{"formula": "amorphous Si19.8Sc18.2Ti2.4O35.8N23.9", "xc": "an ML model of a learned potential", "density [g/cm³]": 3.29}